| Crystal | Space group | Method | Spin-splitting parameter α of the valence band [eV Å] |
|---|---|---|---|
| C6H2CuO4S | No. 57 | ML-r2SCAN + SOC | 0.000 |
| CdCu2P2Se6 | P-1 | ML-r2SCAN + SOC | 0.000 |
| AgF3H8N4OSe10 | No. 2 | ML-r2SCAN + SOC | 0.000 |
| SrCeO3 (strontium cerium oxide) | No. 148 | ML-r2SCAN + SOC | 0.000 |
| C8H8Ag2N4O5Mo | No. 2 | ML-r2SCAN + SOC | 0.000 |
| CuGeO6Sc2 | No. 14 | ML-r2SCAN + SOC | 0.000 |
| C5H7Cl3OS2 | No. 146 | ML-r2SCAN + SOC | 0.095 |
| Sr2La2O2S3 | C2/m | ML-r2SCAN + SOC | 0.000 |
| KPdRbS2 | No. 44 | ML-r2SCAN + SOC | 0.061 |
| C10H16BeO14 | No. 10 | ML-r2SCAN + SOC | 0.000 |
| AlBiO6Sc2 | No. 1 | ML-r2SCAN + SOC | 0.109 |
| Ba2ClO4V | No. 57 | ML-r2SCAN + SOC | 0.000 |